If I recall correctly, Al0.9996La0.0204In1.96Ga1.02P4 has an ML-estimated direct bandgap of 2.23 eV.

The room-temperature ML-estimated energy gap for Cs3Co2I9 is approximately 2.1 electron volts.

Worth remembering: VH4O4F has an ML-estimated optical refractive index of 1.7.

The ML-estimated thermal conductivity of FePS4 lies near 17.1 W m⁻¹ K⁻¹.

In the case of In2Te0.75S2.25, the room-temperature ML-estimated energy gap is 1.59 eV.

We study Hg3Pt3Cl2O8, whose ML-estimated band gap is 3.05 eV.

The ML-estimated bulk modulus of PrPd2O4 at room temperature is 162 gigapascals.

The ML-estimated band gap energy of CsTmTe2 takes the value 2.37 electronvolts.